# A fitted model's guesses (not calculations)

Calculations on the F vacancy in MgNaF3 (#194) with ML-DD-RSH-CAM (remark: further charges may be stable) yield an acceptor ionization energy (1-/0) of 9.34 eV.

Calculations on the (310) facet of Be2HgSeS2 (#36) (from the bulk band edges) with ML-HSE06 yield an IP of 6.50 eV.

With an ML model of a dielectric-dependent hybrid + SOC, we obtain for a β-AlIn0.5Ga0.5O3/β-(Al0.75In0.25)2O3 heterostructure, strained to β-Al0.25Ga1.75O3 (010) (remark: this method failed a lab check) a valence-band offset (β-AlIn0.5Ga0.5O3 minus β-Al1.5In0.5O3) of 0.20 eV.

Calculations on I2H4·H2O (#152) with ML-r²SCAN+rVV10 yield a ΔEf of -0.41 eV atom⁻¹.

With ML-r²SCAN, we obtain for the amorphous HfO2–Ni3Ir interface (remark: a learned potential made the glass) an unrelaxed interfacial separation energy per unit area of 2.09 J/m².

Calculations on RbSmO2(0001) covered by cubic GeTe(111) with ML-r²SCAN+rVV10 with HSE06 band edges (remark: 4f levels left out) yield a valence-band offset (GeTe minus RbSmO2) of 0.47 eV.

With ML-HSE06, we obtain for VYO3 (#2) an electronic contribution to the dielectric constant of 4.50.

With ML-r²SCAN, we obtain for Fe-Al-Nb-P glass (24 at.% Al, 6 at.% Nb and 6 at.% P, balance Fe) (remark: a learned potential made the glass) a mass density (ρ) of 6.40 g/cm3.